According to ML-r2SCAN, KNi2S2 [I4/mmm] has a magnetisation of 0.17 T.
According to ML-r2SCAN, Ni5Ir2Au [I4/mmm] has a magnetisation of 0.55 T.
At the ML-r2SCAN level, I₂Mo₃O₅ [R3̄m] shows a magnetisation of 0.01 T.
According to ML-r2SCAN, Ir₂NiRu₂ [C2/c] has a magnetisation of 0.13 T.
According to ML-r2SCAN, Ni₃Rh₁₃Te₂ [P321] has a magnetisation of 0.26 T.
At the ML-r2SCAN level, CoNi₅ [P4/mmm] shows a magnetisation of 1.03 T.
At the ML-r2SCAN level, HfMoNb₄ [Pmma] shows a magnetisation of 0.04 T.
According to ML-r2SCAN, HgRu₂Ta [P2₁/m] has a magnetisation of 0.02 T.